These calculated values have been blurred a little, so none is exact

β-trisilicon tetranitride [P6_3/m, #176], O_i-O_i pair; approximate DFT-HSE06 (remark: O_i–O_i can rearrange into a lower defect); binding energy (positive if they attract) (O_i(-1) + O_i(0) → O_i–O_i(-1)): 1.59 eV
monoclinic gallium sesquioxide, Cl_O-F_O pair; approximate DFT-HSE06; binding energy (positive if they attract) (Cl_O(+1) + F_O(+1) → Cl_O–F_O(+2)): -0.4 eV
alpha-aluminum(III) oxide [R-3c, #167], Cl_O-O_i pair; approximate DFT-HSE06 (remark: Cl_O–O_i(+5) can rearrange into a lower defect; Cl_O–O_i(+5) has rearranged away from the named sites; Cl_O–O_i(+5) may not be converged); transition level above valence band (+5/+2): 0.32 eV
gallium mononitride, Al_Ga-Al_Ga pair; approximate DFT-HSE06; binding energy (positive if they attract) (Al_Ga(0) + Al_Ga(0) → Al_Ga–Al_Ga(0)): -0.4 eV
cadmium(II) telluride, V_Cd-V_Cd pair; approximate DFT-HSE06 (remark: v_Cd–v_Cd can rearrange into a lower defect); transition level below conduction band (-2/-3): -0.12 eV
aluminium nitride, Sc_Al-Y_Al pair; approximate DFT-HSE06; binding energy (positive if they attract) (Fermi level at mid-gap): 0.04 eV
rhombohedral perovskite lanthanum aluminium oxide, F_O-H_i pair; approximate DFT-HSE06; binding energy (positive if they attract) (F_O(+1) + H_i(+1) → F_O–H_i(+2)): -0.09 eV
magnesium monoxide, F_O-F_O pair; approximate DFT-HSE06; binding energy (positive if they attract) (F_O(+1) + F_O(+1) → F_O–F_O(+2)): 0.09 eV